MgTlGa2AsSe6 (P-1)
functional: ML-r2SCAN+rVV10
G: 13.1 GPa

Hg7AgN8 (Fm-3m), neutral N vacancy defect, N-rich regime
functional: ML-r2SCAN+rVV10
E_form: -0.41 eV

Al3Pt5 (P4/mmm)
functional: ML-r2SCAN meta-GGA
predicted bandgap energy: 0.00 eV

K5LiAs2 (P63/mmc)
functional: ML-r2SCAN+rVV10
effective mass of a hole (m*_h): 4.7 m₀